InGaAs (In fraction 0.125)/GaAsP (P fraction 0.5) heterostructure, pseudomorphic on GaAs(110) | ML-HSE06+SOC (remark: this method failed a lab check) | valence band offset ΔE_v (positive if lower in GaAs0.5P0.5): 0.24 eV
BaTmMn4O7 (barium thulium manganese oxide) (space group I-4m2) | ML-r²SCAN+U+rVV10 (remark: 4f levels left out) | predicted energy band gap: 0.81 eV
bilayer MoAsSe | ML-r²SCAN+rVV10 (remark: this method failed a lab check) | ideal work of separation: 0.395 J/m^2
InAlSb (In fraction 0.1875)/ZnSeTe (Te fraction 0.125) heterostructure, pseudomorphic on GaAs(001) | ML-HSE06+SOC (remark: this method failed a lab check) | conduction band offset ΔE_c (positive if lower in In0.1875Al0.8125Sb): 0.12 eV